Estimates for ideal, clean interfaces

Formula; Method; Remark; Work of separation [J/m²]
YSb(100) with a Ni3Se2(01-12) overlayer; ML-predicted r2SCAN+rVV10; -; 0.58
NiSi2(110) with a HoTl(111) overlayer; ML-predicted r2SCAN+rVV10; -; 2.33
cubic PbTiO3(100) with a GdScO3(100) overlayer; ML-predicted r2SCAN+rVV10; -; 2.17
PbTi3O7(101) with a ferroelectric orthorhombic HfO2(100) overlayer; ML-predicted r2SCAN+rVV10; -; 1.23
P63/mmc Ho(10-10) on P63/mmc MoSe2(0001); ML-predicted r2SCAN+rVV10; this method failed a lab check: work of separation; 1.46
SrSe(100) with a MgCu2(100) overlayer; ML-predicted r2SCAN+rVV10; this method failed a lab check: work of separation; 0.8
PmPo(100) with a TiSi2(010) (Cmcm) overlayer; ML-predicted r2SCAN+rVV10; -; 1.76
FeP2(001) with a CoGe2(201) overlayer; ML-predicted r2SCAN+rVV10; this method failed a lab check: work of separation; 2.68
TiAl3(112) with a CoGe(110) overlayer; ML-predicted r2SCAN+rVV10; -; 3.27
Ba(110) in contact with W-terminated W2B(001) (CuAl2 type); ML-predicted r2SCAN+rVV10; this method has passed no lab check, and failed one on pairs that react; 2.1
RuSb2(010) with an YGa2(10-11) overlayer; ML-predicted r2SCAN+rVV10; this method failed a lab check: work of separation; 1.61
Pm-3m ZrRu(110) on R-3m KLaTe2(10-11); ML-predicted r2SCAN+rVV10; this method failed a lab check: work of separation; 1.18
HoHg(100) with a Nb6C5(110) overlayer; ML-predicted r2SCAN+rVV10; -; 3.49
IrO2(101) with a CoSn2(110) overlayer; ML-predicted r2SCAN+rVV10; -; 2.36
hexagonal Si3N4(0001) with an Ir2P(111) overlayer; ML-predicted r2SCAN+rVV10; this method failed a lab check: work of separation; 2.99
I4/mmm Gd2BiO2(001) on P42/nmc HfO2(001); ML-predicted r2SCAN+rVV10; this method failed a lab check: work of separation; 1.93
Fm-3m RbF(100) on P4/mbm KAlF4(001); ML-predicted r2SCAN+rVV10; -; 0.24
monoclinic MoO2(100) with a Zr5Te4(100) overlayer; ML-predicted r2SCAN+rVV10; -; 0.87
Sr2PdO3(001) with a TiGa3(101) overlayer; ML-predicted r2SCAN+rVV10; this method failed a lab check: work of separation; 0.95
ilmenite-type CaSnO3(10-14) with a ZrRh3(110) overlayer; ML-predicted r2SCAN+rVV10; this method failed a lab check: work of separation; 2.37
P21/c Pt5Se4(001) on Pm-3m BaNbO3(110); ML-predicted r2SCAN+rVV10; -; 1.02
P-31m SrSb2O6(11-20) on C2/m MnPS3(001); ML-predicted r2SCAN+rVV10; -; 0.32
RuSi(110) with a ZrRu(110) overlayer; ML-predicted r2SCAN+rVV10; this method failed a lab check: work of separation; 4.69
Cmcm HfSi2(010) on I4/mcm W2B(001); ML-predicted r2SCAN+rVV10; -; 6
Pm-3m SrMg(110) on P63/mmc MnTe(0001); ML-predicted r2SCAN+rVV10; this method failed a lab check: work of separation; 1.11
rhombohedral Al2O3(0001) with a Cr(111) overlayer; ML-predicted r2SCAN+rVV10; this method failed a lab check: work of separation; 2.17
NbAs(103) with a TiRe(111) overlayer; ML-predicted r2SCAN+rVV10; -; 3.6
Fd-3m YNi2(111) on P63/mmc La(0001); ML-predicted r2SCAN+rVV10; -; 2.52
W(110) in contact with MgB2(10−11) (aluminium diboride type); ML-predicted r2SCAN+rVV10; this method has passed no lab check, and failed one on pairs that react; 4.27
Fm-3m TiN(100) on Immm RbO(001); ML-predicted r2SCAN+rVV10; this method failed a lab check: work of separation; 0.29
CuInTe2(103) with a PrMg(100) overlayer; ML-predicted r2SCAN+rVV10; this method failed a lab check: work of separation; 2.08
Ti2GaN(0001) with a Pd(100) overlayer; ML-predicted r2SCAN+rVV10; -; 5.62